ML estimates for possibly hypothetical materials:

Calculations on CsAlSiS4 in I-4 (T = 300 K) with ML-r²SCAN+rVV10 yield a frequency below which heat is carried (90%) of 322 cm-1.
Calculations on C14H40N6O16 in P-1 (at 300 K) with ML-DFT (r2SCAN) yield a frequency below which heat is carried (90%) of 167 cm-1.
Calculations on the radium gadolinium oxide RaGd2O4 in Cmcm (T = 300 K) with ML-DFT (r2SCAN) yield a frequency below which heat is carried (90%) of 157 cm-1.
Calculations on ThZr2Tl3F21 in P21/c (at 300 K) with ML-DFT (r2SCAN) yield a frequency below which heat is carried (90%) of 220 cm-1.
With ML-r²SCAN+U, we obtain for Co2FeIrO6 in R3 (at 300 K) a frequency below which heat is carried (90%) of 151 cm-1.
With ML-DFT (r2SCAN), we obtain for ordered Ba0.75Sr0.25MgF4 in Cm (T = 300 K) a frequency below which heat is carried (90%) of 312 cm-1.
Calculations on ZnAl2Se2S2 in C2 (T = 300 K) with ML-DFT (r2SCAN) yield a frequency below which heat is carried (90%) of 86 cm-1.
With ML-DFT (r2SCAN), we obtain for the barium samarium oxide BaSm2O4 in Pnma (T = 300 K) a frequency below which heat is carried (90%) of 140 cm-1.
Calculations on Sr2PO3N in Pnma (T = 300 K) with ML-DFT (r2SCAN) yield a frequency below which heat is carried (90%) of 229 cm-1.
Calculations on MnO(SeO4) in P4/n (T = 300 K) with ML-DFT (r2SCAN) yield a frequency below which heat is carried (90%) of 246 cm-1.
Calculations on the magnesium titanium oxide MgTi2O5 in P-1 (T = 300 K) with ML-DFT (r2SCAN) yield a frequency below which heat is carried (90%) of 260 cm-1.
Calculations on Tl2UF7 in C2/c (at 300 K) with ML-r²SCAN+U yield a frequency below which heat is carried (90%) of 309 cm-1.
With ML-r²SCAN+rVV10, we obtain for the magnesium niobium sulfide MgNb2S6 in C2/m (T = 300 K) a frequency below which heat is carried (90%) of 139 cm-1.
With ML-DFT (r2SCAN), we obtain for the bismuth scandium oxide Bi3Sc5O12 in Ia-3d (T = 300 K) a frequency below which heat is carried (90%) of 311 cm-1.
Calculations on the cesium zinc bismuth selenide CsZnBi3Se6 in P2_1/c (T = 300 K) with ML-r²SCAN+rVV10 yield a frequency below which heat is carried (90%) of 84 cm-1.
Calculations on SbOBr in Pnma (T = 300 K) with ML-r²SCAN+rVV10 yield a frequency below which heat is carried (90%) of 306 cm-1.